Machine-learning estimates, not calculations

With surrogate hybrid DFT (HSE06), we obtain for a defect pair of substitutional B on the Ga site and substitutional Ti on the Ga site in zinc-blende GaAs in F$\bar{4}$3m, no. 216 (remark: shallow levels aren't counted) a donor level (+1/0) below E$_{c}$ of 0.74 eV.
Calculations on C-vacancy-assisted migration of C-site Re in 4H-SiC in P6$_{3}$mc, no. 186 (1- charge state) with ML-predicted DFT (r2SCAN) yield a migration barrier of 4.47 eV.
With ML-predicted hybrid DFT (HSE06), we obtain for a defect pair of substitutional Br on the O site and substitutional Sn on the Si site in alpha-quartz SiO$_{2}$ in P3$_{2}$21, no. 154 (remark: shallow levels aren't counted) an acceptor level (0/−1) above E$_{v}$ of 5.55 eV.
Calculations on a defect pair of substitutional Y on the Al site and H at an interstitial site in α-Al$_{2}$O$_{3}$ with ML-predicted hybrid DFT (HSE06) yield a binding energy of the complex (neutral pair from neutral constituents, > 0 is attractive) of 0.13 eV.
With surrogate hybrid DFT (HSE06), we obtain for a defect pair of substitutional Cu on the Ga site and substitutional S on the O site in β-Ga$_{2}$O$_{3}$ (remark: shallow levels aren't counted) a transition level (+5/+4) above E$_{v}$ of 0.75 eV.
With ML-predicted hybrid DFT (HSE06), we obtain for a defect pair of substitutional Te on the P site and vanadium at an interstitial site in zinc-blende GaP in F$\bar{4}$3m, no. 216 a binding energy of the complex (Te$_{P}^{+1}$ + vanadium$_{i}^{0}$ + e⁻ → (Te$_{P}$-vanadium$_{i}$)$^{0}$, > 0 is attractive) of 0.33 eV.
With ML-estimated hybrid DFT (HSE06), we obtain for a defect pair of a missing O atom and Li at an interstitial site in A-La$_{2}$O$_{3}$ a binding energy of the complex (v$_{O}^{0}$ + Li$_{i}^{+1}$ → (v$_{O}$-Li$_{i}$)$^{+1}$, > 0 is attractive) of 0.39 eV.
With estimated hybrid DFT (HSE06), we obtain for a defect pair of substitutional Cu on the Ti site and substitutional Re on the Ti site in rutile TiO$_{2}$ in P4$_{2}$/mnm, no. 136 (remark: shallow levels aren't counted) a transition level (+4/+3) below E$_{c}$ of 3.28 eV.
Calculations on C on S's site next to Y on Mo's site in 2H-MoS2 in P63/mmc with ML-hybrid DFT (HSE06) yield a binding energy of the complex (C$_{S}^{0}$ + Y$_{Mo}^{-1}$ + h⁺ → (C$_{S}$-Y$_{Mo}$)$^{0}$, > 0 is attractive) of 0.88 eV.
With ML-hybrid DFT (HSE06), we obtain for a defect pair of substitutional N on the O site and Fe at an interstitial site in ordered Hf$_{0.5}$Zr$_{0.5}$O$_{2}$ in Pc, no. 7 (ordered alloy) a binding energy of the complex (N$_{O}^{-1}$ + Fe$_{i}^{+1}$ → (N$_{O}$-Fe$_{i}$)$^{0}$, > 0 is attractive) of 0.53 eV.
With ML-predicted hybrid DFT (HSE06), we obtain for a defect pair of substitutional C on the N site and substitutional Mg on the B site in hexagonal BN (remark: shallow levels aren't counted) a double donor level (+2/+1) above E$_{v}$ of 0.45 eV.
With ML-estimated hybrid DFT (HSE06), we obtain for a defect pair of substitutional C on the Hf site and substitutional Ta on the Hf site in HfO$_{2}$ in Pca2$_{1}$, no. 29 (remark: shallow levels aren't counted) a double donor level (+2/+1) above E$_{v}$ of 0.84 eV.
Calculations on a defect pair of substitutional C on the Sr site and vanadium at an interstitial site in tetragonal SrTiO$_{3}$ with estimated hybrid DFT (HSE06) (remark: shallow levels aren't counted) yield a donor level (+1/0) above E$_{v}$ of 2.88 eV.
With ML-predicted hybrid DFT (HSE06), we obtain for a defect pair of a missing Al atom and Ni at an interstitial site in w-AlN (remark: shallow levels aren't counted) a double acceptor level (−1/−2) above E$_{v}$ of 3.4 eV.
With ML-predicted hybrid DFT (HSE06), we obtain for a defect pair of substitutional Sn on the Si site and a N interstitial in beta-Si$_{3}$N$_{4}$ a binding energy of the complex (E$_{F}$ at the CBM, > 0 is attractive) of -2.43 eV.
Calculations on a defect pair of Cr at an interstitial site and vanadium at an interstitial site in diamond cubic Si with ML-predicted hybrid DFT (HSE06) yield a binding energy of the complex (neutral pair from neutral constituents, > 0 is attractive) of 1.11 eV.
With estimated hybrid DFT (HSE06), we obtain for P on W's site next to Ta on W's site in 2H-WS2 in P63/mmc a binding energy of the complex (P$_{W}^{-1}$ + Ta$_{W}^{-1}$ → (P$_{W}$-Ta$_{W}$)$^{-2}$, > 0 is attractive) of -0.45 eV.
Calculations on a defect pair of Fe at an interstitial site and Mn at an interstitial site in wurtzite ZnO with ML-predicted hybrid DFT (HSE06) (remark: shallow levels aren't counted) yield a double donor level (+2/+1) above E$_{v}$ of 1.53 eV.
With ML-estimated hybrid DFT (HSE06), we obtain for interstitial K diffusion in fluorite-type CaF$_{2}$ in Fm$\bar{3}$m, no. 225 (1+ charge state) a migration barrier of 2.02 eV.
Calculations on a defect pair of substitutional Al on the Sc site and substitutional C on the O site in cubic Sc$_{2}$O$_{3}$ in Ia$\bar{3}$, no. 206 with ML-predicted hybrid DFT (HSE06) yield a binding energy of the complex (Al$_{Sc}^{0}$ + C$_{O}^{+4}$ → (Al$_{Sc}$-C$_{O}$)$^{+4}$, > 0 is attractive) of 1.72 eV.
Calculations on a defect pair of substitutional S on the As site and substitutional W on the In site in CuAu-I ordered In$_{0.5}$Ga$_{0.5}$As (ordered alloy) with ML-hybrid DFT (HSE06) yield a binding energy of the complex (S$_{As}^{+1}$ + W$_{In}^{+1}$ + 2 e⁻ → (S$_{As}$-W$_{In}$)$^{0}$, > 0 is attractive) of 0.09 eV.
With estimated hybrid DFT (HSE06), we obtain for a defect pair of substitutional Mg on the Be site and F at an interstitial site in wurtzite BeO in P6$_{3}$mc, no. 186 a binding energy of the complex (Mg$_{Be}^{0}$ + F$_{i}^{+1}$ → (Mg$_{Be}$-F$_{i}$)$^{+1}$, > 0 is attractive) of 0.69 eV.
Calculations on a defect pair of substitutional Mo on the Ga site and substitutional W on the Ga site in wurtzite GaN in P6$_{3}$mc, no. 186 with estimated hybrid DFT (HSE06) (remark: shallow levels aren't counted) yield a transition level (+4/+3) above E$_{v}$ of 0.79 eV.
With estimated DFT (r2SCAN), we obtain for N-vacancy-assisted migration of N-site Mo in rock-salt TiN in Fm$\bar{3}$m, no. 225 a migration barrier of 3.8 eV.